Surrogate-model predictions

Formula & Symmetry & Case & Method & Remark & Result \\
\hline
beta-Si3N4 & - & O_N-Y_Si pair & ML-estimated HSE06 & shallow levels aren't counted & distance of the -2/-4 level below the conduction band 0.11 eV \\
quartz (SiO2) & P3221 & complex of interstitial Fe and a Li_i interstitial & ML-HSE06 & shallow levels aren't counted & CBM-referenced depth of ε(+3/+2) 7.01 eV \\
zinc-blende GaAs & - & nearest-neighbor pair of an As vacancy and As replacing a Ga atom & ML-predicted HSE06 & shallow levels aren't counted & transition level below conduction band (+1/0) 0.45 eV \\
rutile (TiO2) & - & Ni at a site normally held by Ti paired with Si at a site normally held by Ti at nearest-neighbour distance & ML-estimated HSE06 & shallow levels aren't counted & transition level below conduction band (0/-2) 2.38 eV \\
β-Ga2O3 & - & first-neighbour pair formed by interstitial O and one C atom in place of a host O atom & surrogate HSE06 & shallow levels aren't counted & CBM-referenced depth of ε(+4/+2) 2.38 eV \\
HfO2 & Pca21 & substitutional selenium on the oxygen sublattice paired with a vacancy on the hafnium site & ML-predicted HSE06 & shallow levels aren't counted & transition level below conduction band (+4/+2) 4.55 eV \\
2H-MoS2 & P63/mmc & N_S-V_Mo complex & surrogate HSE06 & shallow levels aren't counted & transition level below conduction band (-2/-3) 0.17 eV \\
monoclinic ZrO2 & - & substitutional Cl on the O sublattice next to a Co atom at an interstitial site & surrogate HSE06 & shallow levels aren't counted & transition level below conduction band (+2/+1) 1.47 eV \\